A fitted model's guesses (not simulated directly).

ML-r2SCAN predicts that Al5O3(PO4)3 (C2) has an effective mass of electrons of 0.54 mₑ.
ML-r2SCAN+rVV10 gives MoSSe monolayer (S side down) supported on tin(101) an unrelaxed work of separation W_sep of 0.41 J/m2.
ML-HSE06 + SOC predicts that the Ga0.5In0.5P/Hg0.125Zn0.6875Cd0.0625Mg0.125S0.9375Se0.0625 heterojunction, (001) orientation, at the in-plane lattice constant of GaAs (remark: this method failed a lab check) has a barrier height for holes going from the first layer to the second layer of 0.81 eV.
ML-HSE06 predicts that a vanadium-on-cobalt substitution in CdCo4Te4Se (No. 44) (remark: further charges may be stable) has a (+/0) CTL above the VBM of 0.87 eV.
ML-r2SCAN+rVV10 with HSE06 band edges gives the Fm-3m niobium nitride (100)/P-3m1 Mg3Nb6O11(11-20) contact (remark: this method failed a lab check) an n-type barrier height of 0.58 eV.
ML-r2SCAN gives Sr2Zn3Pb3O11 (P4/mmm) a ΔEf of -1.59 eV per atom.
ML-r2SCAN with HSE06 band edges gives a nitrogen-on-selenium substitution in CuMg2AlSe4 (No. 121) (remark: further charges may be stable) a (0/-) CTL above the VBM of 0.86 eV.
ML-HSE06 + SOC predicts that Si/Si0.9375Ge0.0625 on Ge(110) (remark: this method failed a lab check) has a barrier height for holes going from the first layer to the second layer of -0.04 eV.
ML-r2SCAN gives Zr5Pt2Pb (No. 63) a plasma frequency of 2.58 eV.
ML-HSE06 gives Ba4MgSiTa2O12 (No. 141) a predicted energy gap of 4.39 eV.
ML-HSE06 gives Be4As2Te (P42/nmc) a predicted energy gap of 1.24 eV.
ML-r2SCAN+rVV10 gives LaAgTeSe (R-3m) a mh of 1.22 mₑ.
ML-r2SCAN predicts that CaYPd4In2 (No. 187) has a K0 of 83 GPa.
ML-r2SCAN+U+rVV10 predicts that Rb3NaMn2Cl8 (No. 164) has an effective mass of electrons of 0.50 mₑ.
ML-r2SCAN gives Ba5Pt2Mg (No. 63) a plasma frequency of 1.76 eV.
ML-RPBE gives a Pd4Nb5(301) slab (No. 139) a DFT (RPBE) adsorption energy for H* of -0.76 eV.
ML-HSE06 + SOC predicts that the indium arsenide/Mg0.3125Hg0.6875Se heterojunction, (001) orientation, at the in-plane lattice constant of GaSb (remark: this method failed a lab check) has a barrier height for electrons going from the first layer to the second layer of -0.07 eV.
ML-r2SCAN+rVV10 with HSE06 band edges predicts that the P-3m1 Sb2Te(0001)/Amm2 barium titanate (100) contact (remark: this method failed a lab check) has an n-type barrier height of 0.90 eV.
ML-r2SCAN predicts that Ba2Na2DyTaO7 (No. 88) has a static dielectric constant ε0 of 20.6.
ML-HSE06 predicts that Rb2CeP2S7 (No. 5) has a ΔEf of -1.21 eV per atom.
ML-r2SCAN+rVV10 gives the (100) surface of LiAgBi2S4 (I-4) a surface energy σ of 0.45 J/m2.
ML-r2SCAN+rVV10 predicts that amorphous Si76Ti24 oxynitride with 63% N (remark: a learned potential made the glass) has a ρ of 3.12 g/cm3.
ML-r2SCAN+U gives paired Bi-on-W and W-on-Bi antisites in La3BiW4O14 (No. 58) (charge: 0) a ΔE for site exchange of a nearby atom pair of 3.35 eV.
ML-HSE06 predicts that La6Ce3N10 (No. 160) has a predicted energy gap of 1.92 eV.